Surrogate-model predictions

We ran surrogate r2SCAN+rVV10 on hexagonal C (0001)/BaAg5 (0001) and found that its ideal work of separation is 0.66 J/m2.

When Au (111)/YH2 (110) is calculated with surrogate r2SCAN+rVV10, the ideal work of separation is 2.17 J/m2.

When V3Sb (110)/ferroelectric orthorhombic HfO2 (110) is calculated with surrogate r2SCAN+rVV10 (remark: this method failed a lab check: work of separation), the ideal work of separation is 3.13 J/m2.

When Ta2Si (211)/LiPd (0001) is calculated with surrogate r2SCAN+rVV10, the ideal work of separation is 3.72 J/m2.

We ran surrogate r2SCAN+rVV10 on InGaSb2 (100) [zincblende (110)]/CrSi2 (10-10) and found that its ideal work of separation is 1.93 J/m2.

When Pm-3m LaZn(100) on Pm-3m ZrRh3(110) is calculated with surrogate r2SCAN+rVV10, the ideal work of separation is 4.31 J/m2.

We ran surrogate r2SCAN+rVV10 on Pm-3m FeRh(100) on C2/c Cu6Sn5(100) and found that its ideal work of separation is 2.98 J/m2.

We ran surrogate r2SCAN+rVV10 on Ni (111) bonded to Zr-terminated SrZrO3 (010) (remark: this method failed a lab check: a work of adhesion's change between two substrates) and found that its ideal work of separation is 1.56 J/m2.

When KNO3 (11-20)/cubic HfO2 (111) is calculated with surrogate r2SCAN+rVV10, the ideal work of separation is 0.61 J/m2.

We ran surrogate r2SCAN+rVV10 on α-W (100)/Ti4O5 (100) and found that its ideal work of separation is 3.83 J/m2.

We ran surrogate r2SCAN+rVV10 on SrBi2O4 (100)/SiC (100) (F-43m) and found that its ideal work of separation is 1.52 J/m2.

We ran surrogate r2SCAN+rVV10 on ScPt3 (111)/ZrMo2 (111) and found that its ideal work of separation is 4.99 J/m2.

When MoB2 (10-14)/TaB (010) is calculated with surrogate r2SCAN+rVV10, the ideal work of separation is 4.58 J/m2.

We ran surrogate r2SCAN+rVV10 on Nb2GaC (0001)/GdGaO3 (001) (remark: this method failed a lab check: work of separation) and found that its ideal work of separation is 3.03 J/m2.

We ran surrogate r2SCAN+rVV10 on LiTl (110)/Bi2S3 (100) (remark: this method failed a lab check: work of separation) and found that its ideal work of separation is 0.74 J/m2.

When YH2 (111)/NaI (100) is calculated with surrogate r2SCAN+rVV10 (remark: this method failed a lab check: work of separation), the ideal work of separation is 0.27 J/m2.

We ran surrogate r2SCAN+rVV10 on CaAgAs (10-10)/cubic BN (110) and found that its ideal work of separation is 0.96 J/m2.

When Ta2N (0001)/WC (10-10) is calculated with surrogate r2SCAN+rVV10, the ideal work of separation is 6.36 J/m2.

When Fm-3m HoTe(100) on Fm-3m Ag(100) is calculated with surrogate r2SCAN+rVV10, the ideal work of separation is 1.35 J/m2.

When Os (0001)/Tb (0001) is calculated with surrogate r2SCAN+rVV10, the ideal work of separation is 4.18 J/m2.

We ran surrogate r2SCAN+rVV10 on Cu(001) on Na2O(111) (antifluorite structure) (remark: this method failed a lab check: a work of adhesion's change between two substrates) and found that its ideal work of separation is 0.57 J/m2.

We ran surrogate r2SCAN+rVV10 on P4/nmm TaMoN(001) on P63/mmc Co(0001) and found that its ideal work of separation is 2.25 J/m2.

When Ca3VN3 (010)/ZrSe2 (0001) is calculated with surrogate r2SCAN+rVV10, the ideal work of separation is 0.89 J/m2.

We ran surrogate r2SCAN+rVV10 on Im-3m Ta(110) on I-42m Cu2ZnGeSe4(101) (remark: this method failed a lab check: work of separation) and found that its ideal work of separation is 3.21 J/m2.